{"formula": "Ni2PtSiB", "sg": "No. 136", "xc": "ML-r²SCAN", "imaginary part of the interband dielectric function at 1.5 eV": 20.2}
{"formula": "Ca8Hf4Si3NiPt2", "sg": "P4/mcc", "xc": "ML-r²SCAN", "imaginary part of the interband dielectric function at 2 eV": 15.7}
{"formula": "SrMg2Ag2Sn2", "sg": "R-3m", "xc": "ML-r²SCAN", "transverse sound velocity [km s⁻¹]": 2.22}
{"formula": "Hf6Ti2VCr12W3", "sg": "No. 8", "xc": "ML-r²SCAN", "plasmonic figure of merit −ε′/ε″ at 633 nm": 0.00}
{"formula": "CaNi3Ge2", "sg": "P6/mmm", "xc": "ML-r²SCAN", "energy of cohesion [eV per atom]": 4.39}
{"formula": "NaInO2", "sg": "No. 33", "xc": "ML-HSE", "predicted fundamental gap including spin–orbit effects [eV]": 3.09}
{"formula": "IrO2(101) [P4_2/mnm]/SrSi6N8(100) [Imm2] contact", "xc": "ML-r²SCAN+rVV10 with HSE06 band edges", "remark": "this method failed a lab check", "Schottky barrier Φ_p [eV]": 1.69}
{"formula": "MgPtTe4", "sg": "No. 12", "xc": "ML-r²SCAN+rVV10", "imaginary part of the interband dielectric function at 1 eV": 31.4}
{"formula": "MgSrAg5Al5", "sg": "No. 38", "xc": "ML-r²SCAN", "R(650 nm) [%]": 62.5}
{"formula": "K2CeBiS4", "sg": "No. 10", "xc": "ML-r²SCAN+rVV10 shifted to the HSE06 gap", "refractive index at 589 nm": 2.30}
{"formula": "Cs2KGd9Hf6N18", "sg": "No. 162", "xc": "ML-r²SCAN", "modulus of elasticity [GPa]": 208}
{"formula": "CsKSnSe2S", "sg": "No. 12", "xc": "ML-r²SCAN+SOC", "r2SCAN E_g w/ SOC [eV]": 2.32}
{"formula": "Ca3Mn7Ga2", "sg": "R-3m", "xc": "ML-r²SCAN", "Debye temperature [K]": 359}
{"formula": "Hf3SnO8", "sg": "No. 121", "xc": "ML-r²SCAN", "effective longitudinal optical phonon frequency [meV]": 54.4}
{"formula": "Sc2Zr3C4", "sg": "No. 12", "xc": "ML-GGA-PBEsol", "volume per atom [Å³/atom]": 14.2}
{"formula": "amorphous Zn71In17Sn7Ga5 oxide", "xc": "ML-r²SCAN+rVV10", "remark": "a learned potential made the glass", "average bond distance [Å]": 2.023}
{"formula": "Y4PbS2", "sg": "Cmcm", "xc": "ML-r²SCAN", "DOS(E_F) [per eV per atom]": 0.547}
{"formula": "Zn8Bi8Sb3Ir4", "sg": "No. 160", "xc": "ML-r²SCAN+rVV10", "single-crystal elastic constant C13 [GPa]": 57}
{"formula": "K4U4GeW2O22", "sg": "No. 147", "xc": "ML-HSE", "predicted SOC-corrected minimum direct gap [eV]": 3.44}
{"formula": "BaBeH4", "sg": "I41/amd", "xc": "ML-r²SCAN+SOC", "r2SCAN E_g w/ SOC [eV]": 3.42}
{"formula": "V2SiMn", "sg": "P4/mmm", "xc": "ML-r²SCAN", "ratio of bulk modulus to shear modulus": 1.45}
{"formula": "In3GaP4", "sg": "No. 215", "case": "Mg(In) center", "xc": "ML-HSE", "remark": "further charges may be stable", "(0/−1) thermodynamic transition level below the conduction band edge [eV]": 1.52}
{"formula": "Rb4Ca3Br10", "sg": "No. 139", "xc": "ML-r²SCAN+rVV10 shifted to the HSE06 gap", "η_max of an ideal 0.5 μm thick solar cell (direct transitions only) [%]": 0.1}
{"formula": "Ca2TiZrO6", "sg": "No. 225", "xc": "ML-r²SCAN", "energy of cohesion [eV per atom]": 6.61}